Surrogate-model predictions

estimated r²SCAN+rVV10 gives cubic CaSe (100) with a NaCl-type InTe (100) overlayer (remark: this method failed a lab check: work of separation) a work of separation of 0.67 J m⁻².

estimated r²SCAN+rVV10 gives B2 PrCd (100) with a cubic Mo₃Si (100) overlayer a work of separation of 3.23 J m⁻².

estimated r²SCAN+rVV10 predicts that R-3m SrCN2(01-12) on Pbcn CaNb2O6(100) has a work of separation of 0.92 J m⁻².

estimated r²SCAN+rVV10 predicts that monoclinic Ga₂O₃ (100) with a chalcopyrite MgGeAs₂ (100) overlayer has a work of separation of 0.55 J m⁻².

estimated r²SCAN+rVV10 predicts that antifluorite Be₂C (111) with a rhombohedral B₆P (0001) overlayer has a work of separation of 1.98 J m⁻².

estimated r²SCAN+rVV10 gives rhombohedral Bi₂GeTe₄ (0001) with a hexagonal SrPd₅ (101̄0) overlayer (remark: this method failed a lab check: work of separation) a work of separation of 1.64 J m⁻².

estimated r²SCAN+rVV10 gives α-NdB₃O₆ (101̄) with a L12 NbRh₃ (110) overlayer (remark: this method failed a lab check: work of separation) a work of separation of 1.34 J m⁻².

estimated r²SCAN+rVV10 predicts that I4/mcm CoSn2(100) on P-62m Pd2Si(0001) has a work of separation of 2.37 J m⁻².

estimated r²SCAN+rVV10 gives P63/mmc Sr(0001) on Ama2 Sr2GeSe4(100) (remark: this method failed a lab check: work of separation) a work of separation of 1.62 J m⁻².

estimated r²SCAN+rVV10 gives VC (110) with a La (111) overlayer (remark: this method has passed no lab check, and failed one on pairs that react) a work of separation of 3.84 J m⁻².

estimated r²SCAN+rVV10 predicts that orthorhombic Rh₂S₃ (001) with a tetragonal Sn (110) overlayer (remark: this method failed a lab check: work of separation) has a work of separation of 1.67 J m⁻².

estimated r²SCAN+rVV10 gives β-DyH₂ (111) with a cubic ScPt₃ (111) overlayer a work of separation of 2.89 J m⁻².

estimated r²SCAN+rVV10 gives orthorhombic Y₃Ge₄ (001) with a cubic ThN (100) overlayer a work of separation of 1.59 J m⁻².

estimated r²SCAN+rVV10 predicts that Pnma SrRuO3(100) on Fm-3m Au(111) has a work of separation of 1.12 J m⁻².

estimated r²SCAN+rVV10 predicts that orthorhombic Bi₂S₃ (100) with an orthorhombic ScSi (010) overlayer (remark: this method failed a lab check: work of separation) has a work of separation of 1.28 J m⁻².

estimated r²SCAN+rVV10 predicts that C2/m SrBi2O4(100) on Cc Cu2SiS3(010) has a work of separation of 0.31 J m⁻².

estimated r²SCAN+rVV10 gives orthorhombic PtSi (101) with a L12-ordered CuAu₃ (110) overlayer a work of separation of 2.69 J m⁻².

estimated r²SCAN+rVV10 gives monoclinic ScTaO₄ (010) with a half-Heusler ThNiSn (110) overlayer a work of separation of 0.98 J m⁻².

estimated r²SCAN+rVV10 predicts that F-43m BAs(110) on Pbcn AlTaO4(010) has a work of separation of 0.51 J m⁻².

estimated r²SCAN+rVV10 gives cubic PbTe (110) with an orthorhombic PtGe₂ (101) overlayer (remark: this method failed a lab check: work of separation) a work of separation of 0.94 J m⁻².

estimated r²SCAN+rVV10 predicts that trigonal TiS₂ (0001) with a cubic FeCo (110) overlayer (remark: this method failed a lab check: work of separation) has a work of separation of 1.99 J m⁻².

estimated r²SCAN+rVV10 predicts that hexagonal LaZn₅ (101̄0) with a hexagonal Ho (101̄1) overlayer has a work of separation of 2.79 J m⁻².

estimated r²SCAN+rVV10 predicts that tetragonal SnO (001) with a β-DyH₂ (110) overlayer (remark: this method failed a lab check: work of separation) has a work of separation of 0.53 J m⁻².

estimated r²SCAN+rVV10 gives orthorhombic AuSn₄ (001) with a trigonal HfTe₂ (0001) overlayer a work of separation of 0.42 J m⁻².